Surrogate-model predictions

estimated HSE06 run on alpha-Al2O3 [R-3c], Re-Be pair (Re_Al–Be_Al) finished: binding energy (positive if they attract) (Fermi level at the valence band's top) = -0.63 eV
ML-predicted HSE06 run on m-HfO2, N-Br pair (N_O–Br_O) finished: binding energy (positive if they attract) (Br_O(+1) + N_O(+3) → Br_O–N_O(+4)) = 0.25 eV
ML-predicted HSE06 run on wurtzite GaN, In-Br pair (In_Ga–Br_N) finished: binding energy (positive if they attract) (Br_N(0) + In_Ga(0) → Br_N–In_Ga(0)) = 0.14 eV
ML-estimated HSE06 run on beta-Ga2O3 [C2/m], S on O's site next to Te on O's site finished: binding energy (positive if they attract) (S_O(0) + Te_O(+2) → S_O–Te_O(+2)) = 0.87 eV
surrogate HSE06 run on 4H-SiC, I-Be pair (I_C–Be_Si) finished: binding energy (positive if they attract) (Be_Si(-2) + I_C(+1) → Be_Si–I_C(-1)) = 3.01 eV